Machine-learning estimates for materials that may not exist

When the (100) surface of ScHf3O in Pm-3m is calculated with ML-DFT-r2SCAN, the surface energy is 1.47 J m⁻².
We ran ML-DFT-r2SCAN on the (100) surface of Pr12Mg4In2Ga in C2/m and found that its surface energy is 0.86 J m⁻².
When the (001) surface plane of platinum rhodium selenide PtRhSe4 in P2/m, No. 10 is calculated with ML-r2SCAN+rVV10, the surface energy is 0.37 J m⁻².
When the (113) surface plane of thorium protactinium carbide Th3PaC4 in P4/mmm, No. 123 is calculated with ML-r2SCAN+rVV10, the surface energy is 1.37 J m⁻².
When the Al2Ge2Te(100) surface in I41/amd, No. 141 is calculated with ML-r2SCAN+rVV10, the surface energy is 0.81 J m⁻².
When the (100) surface plane of sodium copper ruthenium chloride NaCu2RuCl8 in P-1, No. 2 is calculated with ML-r2SCAN+rVV10, the surface energy is 0.20 J m⁻².
We ran ML-DFT-r2SCAN on the (100) surface plane of ScTaCoRu intermetallic in F-43m, No. 216 and found that its surface energy is 2.63 J m⁻².
We ran ML-DFT-r2SCAN on the (12-32) surface plane of lead tin sulfide PbSn15S32 in R-3m, No. 166 and found that its surface energy is 0.40 J m⁻².